Values estimated by a neural network.

Calculations on Fm-3m Ag(111) on R-3m RbLuS2(0001) with ML-r2SCAN+rVV10 with HSE06 band edges (remark: this method failed a lab check) yield a Schottky barrier height for electrons of 3.07 eV.
With ML-r2SCAN+rVV10 with HSE06 band edges, we obtain for PrCd(110) on a Cs₂ZrCl₆(100) substrate (remark: this method failed a lab check; 4f levels left out) a Schottky barrier height for electrons of 0.50 eV.
Calculations on Li(100) on a Cs₂SnCl₆(110) substrate with ML-r2SCAN+rVV10 with HSE06 band edges (remark: this method failed a lab check) yield a Schottky barrier height for electrons of -0.03 eV.
Calculations on PdSi(101) on a BeF₂(10-10) substrate with ML-r2SCAN+rVV10 with HSE06 band edges (remark: this method failed a lab check) yield a Schottky barrier height for electrons of 4.04 eV.
Calculations on HfRu(100) on a TlBiTe₂(0001) substrate with ML-r2SCAN+rVV10 with HSE06 band edges (remark: this method failed a lab check) yield a Schottky barrier height for electrons of -0.47 eV.
Calculations on LaRh₂(100) on a Sr₂ZnN₂(001) substrate, lattice match 3 with ML-r2SCAN+rVV10 with HSE06 band edges (remark: this method failed a lab check) yield a Schottky barrier height for electrons of 0.36 eV.
With ML-r2SCAN+rVV10 with HSE06 band edges, we obtain for Fm-3m TiN(100) on Pa-3 RuS2(100) (remark: this method failed a lab check) a Schottky barrier height for electrons of 0.04 eV.
With ML-r2SCAN+rVV10 with HSE06 band edges, we obtain for WN(0001) on a Li₂Te(111) substrate (remark: this method failed a lab check) a Schottky barrier height for electrons of 0.83 eV.
With ML-r2SCAN+rVV10 with HSE06 band edges, we obtain for hexagonal C(0001) on a CaGa₂As₂(11-20) substrate (remark: this method failed a lab check) a Schottky barrier height for electrons of 0.96 eV.
With ML-r2SCAN+rVV10 with HSE06 band edges, we obtain for Ti₂InN(0001) on a K₂S(111) substrate (remark: this method failed a lab check) a Schottky barrier height for electrons of 0.97 eV.
With ML-r2SCAN+rVV10 with HSE06 band edges, we obtain for Cmcm TiSi2(010) on F-43m CdS(110) (remark: this method failed a lab check) a Schottky barrier height for electrons of 0.10 eV.
With ML-r2SCAN+rVV10 with HSE06 band edges, we obtain for Cmce Ga(001) on Fm-3m MgO(100), fit 2 (remark: this method failed a lab check) a Schottky barrier height for electrons of 3.29 eV.
Calculations on NbP(001) on a Sb₂Te₂Se(0001) substrate with ML-r2SCAN+rVV10 with HSE06 band edges (remark: this method failed a lab check) yield a Schottky barrier height for electrons of -0.20 eV.
With ML-r2SCAN+rVV10 with HSE06 band edges, we obtain for V₅Si₃(100) on a ZnAs(001) substrate (remark: this method failed a lab check) a Schottky barrier height for electrons of 0.71 eV.
Calculations on hexagonal YSi₂(10-10) on a KNbO₃(010) substrate with ML-r2SCAN+rVV10 with HSE06 band edges (remark: this method failed a lab check) yield a Schottky barrier height for electrons of -0.14 eV.
Calculations on HgIn(01-12) on a GaAs(110) substrate with ML-r2SCAN+rVV10 with HSE06 band edges (remark: this method failed a lab check) yield a Schottky barrier height for electrons of 0.87 eV.